Values estimated by a neural network for known or invented materials (not calculations):

P₆H₄Cl₂CuN₂ [#2] by ML-HSE06 → predicted bandgap 2.6 eV
MoRh2 [I41/amd], (112) surface by ML-r²SCAN → work function Φ 4.7 eV
LiNpCl₆ [#12] by ML-r2SCAN+U → formation energy -1.8 eV per atom
AsAgO₃ [#14] by ML-r²SCAN → r2SCAN-BTE orientationally averaged lattice thermal conductivity at 300 K in the isotopically pure limit 0.9 W m⁻¹ K⁻¹